Machine-learning estimates, not calculations

ML-r²SCAN+rVV10 run on LiRhO2(10-14) covered by V3B4(110) (remark: this method failed a lab check: work of separation) finished: work of separation = 3.7 J/m²
ML-r²SCAN+rVV10 run on VB(111)/Pb(111) interface (remark: this method has passed no lab check, and failed one on pairs that react) finished: work of separation = 1.7 J/m²
ML-r²SCAN+rVV10 run on UO3(100) covered by BaZnO2(01-12) finished: work of separation = 1.7 J/m²
ML-r²SCAN+rVV10 run on Ho(10-10) covered by hexagonal YSi2(11-20) finished: work of separation = 2.6 J/m²
ML-r²SCAN+rVV10 run on ZrPtGe(101) covered by ScGe(010) finished: work of separation = 2.5 J/m²
ML-r²SCAN+rVV10 run on Ca3SnO(110) covered by Pt2Si3(0001) (remark: this method failed a lab check: work of separation) finished: work of separation = 1.8 J/m²
ML-r²SCAN+rVV10 run on Pd16S7(110) covered by HgPo(100) finished: work of separation = 1.9 J/m²
ML-r²SCAN+rVV10 run on Li-ended LiAlO2(101)/AgMg(110) interface (remark: this method failed a lab check: a work of adhesion's change between two substrates) finished: work of separation = 0.7 J/m²
ML-r²SCAN+rVV10 run on LiOH(001) covered by TiSi(210) (remark: this method failed a lab check: work of separation) finished: work of separation = 0.5 J/m²
ML-r²SCAN+rVV10 run on Cs(100) covered by Ag(111) finished: work of separation = 0.8 J/m²
ML-r²SCAN+rVV10 run on Ir(100) covered by NbRu(101) finished: work of separation = 6 J/m²
ML-r²SCAN+rVV10 run on HfSe2(0001) covered by HoS(100) (remark: this method failed a lab check: work of separation) finished: work of separation = 0.8 J/m²
ML-r²SCAN+rVV10 run on TiH2(101) covered by Gd2BiO2(103) finished: work of separation = 1.1 J/m²
ML-r²SCAN+rVV10 run on NaF(001)/Y(0001) interface (remark: this method failed a lab check: a work of adhesion's change between two substrates) finished: work of separation = 0.6 J/m²
ML-r²SCAN+rVV10 run on Fm-3m Au(111) on F-43m GaSb(110) (remark: this method failed a lab check: work of separation) finished: work of separation = 1.3 J/m²
ML-r²SCAN+rVV10 run on GaSb(100) covered by SmSF(001) finished: work of separation = 0.4 J/m²